At the ML-r2SCAN level, ordered ScAs0.5P0.5 (space group P6_3/mmc, no. 194) shows an incompressibility of 96 GPa.
According to ML-r2SCAN+rVV10, glassy C-Si (43 at.% Si, balance C, 2.896 g/cc) (remark: a learned potential made the glass) has a formation energy relative to the pure elements of 0.27 eV/atom.